Figure 3. Structure of TiTeS, whose ML-estimated lattice contribution to the thermal conductivity is 1.36 W m⁻¹ K⁻¹.
Figure 3. Structure of Mg3ZrSe7, whose ML-estimated energy gap is 1.6 eV.
Figure 3. Structure of Cr2S3O11.88Cu0.12 (R-3), whose ML-estimated energy gap is 3.9 eV.
Figure 3. Structure of Ho₃GaSe₀.₆S₅.₄, whose ML-estimated energy gap is 2.2 eV.
Figure 3. Structure of PbSr₂S₄, whose ML-estimated energy gap is 2.1 eV.
Figure 3. Structure of BiGeTe3, whose ML-estimated thermal conductivity is 0.65 W/(m K).
Figure 3. Structure of K₂Hg₃P₆W₂O₂₅, whose ML-estimated bulk modulus is 40.8 GPa.
Figure 3. Structure of As₀.₈₇P₀.₁₃ (Cmce, no. 64), whose ML-estimated energy gap is 0.21 eV.
Figure 3. Structure of Rb₁.₉₂Na₀.₀₈Bi₈Se₁₃, whose ML-estimated energy gap is 0.50 eV.
Figure 3. Structure of ScAsO₄, whose ML-estimated elastic constant C33 is 398 GPa.
Figure 3. Structure of CdP (Pbca, no. 61), whose ML-estimated energy gap is 0.41 eV.